Surrogate-model predictions

ML-r²SCAN+rVV10 run on Hf(0001)/MoB(112) stack (remark: this method has passed no lab check, and failed one on pairs that react) finished: work of separation = 4.53 J/m²
ML-r²SCAN+rVV10 run on β-W(110) grown on tetragonal Ba₂HfS₄(110) (remark: this method failed a lab check: work of separation) finished: work of separation = 2.06 J/m²
ML-r²SCAN+rVV10 run on β-Ta₂N(101̄0) grown on orthorhombic CrB(021) finished: work of separation = 5.11 J/m²
ML-r²SCAN+rVV10 run on P63/mmc La(0001) on P21/m HfS3(001) (remark: this method failed a lab check: work of separation) finished: work of separation = 2.21 J/m²
ML-r²SCAN+rVV10 run on hexagonal MgB₂(101̄1) grown on tetragonal BaWO₄(101) (remark: this method failed a lab check: work of separation) finished: work of separation = 0.56 J/m²
ML-r²SCAN+rVV10 run on trigonal Er₂O₂Se(0001) grown on α-SrUO₄(011̄2) finished: work of separation = 1.77 J/m²
ML-r²SCAN+rVV10 run on orthorhombic Y₃Ge₅(011) grown on cubic CoAl(100) finished: work of separation = 4.5 J/m²
ML-r²SCAN+rVV10 run on fcc Pd(110) grown on orthorhombic BaSiN₂(010) (remark: this method failed a lab check: work of separation) finished: work of separation = 1.21 J/m²
ML-r²SCAN+rVV10 run on trigonal Ag₂F(101̄0) grown on rhombohedral InSe(0001) (remark: this method failed a lab check: work of separation) finished: work of separation = 0.52 J/m²
ML-r²SCAN+rVV10 run on tetragonal Zr₃Ge(100) grown on orthorhombic Ru₂Si(010) finished: work of separation = 4.09 J/m²
ML-r²SCAN+rVV10 run on tetragonal Nb₄O₅(100) grown on hexagonal BaNiO₃(112̄0) (remark: this method failed a lab check: work of separation) finished: work of separation = 3.4 J/m²
ML-r²SCAN+rVV10 run on I4/mmm HfH2(101) on Pm-3m TbZn(110) finished: work of separation = 2.21 J/m²